Estimates, from a fitted model

Columns: ML-estimated melting point [K]; ML-estimated bulk modulus [GPa]; ML-estimated Young modulus [GPa]; ML-estimated shear modulus [gigapascals]; ML-estimated enthalpy of formation [eV/atom]
orthorhombic CaGeS3 [Pmma], 1200 35.9 48.9 19.2 -1.24
ScPb3, 950 52 32.3 11.6 -0.33
CH4Sb2O, 460 11.3 14.4 5.8 -0.21
PAuO4 [C2/c], 820 27.0 44.3 17.8 -1.47
RbCuIn2S4, 1100 38.5 45.8 17.7 -0.88
cubic Hg0.8Mg0.2Se [F-43m], 1100 52 39.0 15.0 -0.45
Lu2Se3, 2000 55 74 28.7 -2.02
Sm6SO8, 2400 135 164 64 -3.80
triclinic Sm2Fe5F21 [P-1], 1000 42.1 69 27.6 -3.04
SrMgGeO4 [Ama2], 1900 86 112 43.7 -2.79
Li3Yb5Se9, 1500 54 65 25.1 -1.85
Sc11C4, 1900 80 99 39.1 -0.54
ScBr3, 1000 15.5 25.9 10.0 -1.99
Rb3BiBr6, 810 12.1 15.5 6.0 -1.48
Cs3TmCl6, 1100 16.7 20.3 7.8 -2.49
MgHg2Cl6, 600 17.5 20.9 8.0 -1.22
Mo2Gd, 1900 131 121 45.6 0.01
NaNdO2, 2100 85 124 49.1 -2.97
Na8TiO6, 1300 60 85 33.6 -2.00
Lu26Ir8In9, 1600 85 104 38.8 -0.72
cubic YLu [Im-3m], 1700 44.3 64 25.6 -0.08
Ta11Ga10, 1900 191 247 94 -0.31
CoO3, 580 37.0 75 29.8 -0.63
Ge7Os3 [Im-3m], 1600 180 200 79 -0.11
Hf7Ga10, 1600 125 178 69 -0.55
Pd3As2Se2, 890 77 62 22.2 -0.39
SrGe(BiO3)2, 1300 66 91 35.8 -1.90
CoMn2, 1500 131 210 83 -0.12
Ba6Te15Sb20, 1000 31.2 44.7 17.7 -0.58
Ge3Ti2, 1500 128 201 81 -0.56
Eu2Rh3S2 [R-3m], 1600 96 114 44.0 -1.22
CsTb2GaS4, 1500 44.2 62 24.6 -1.89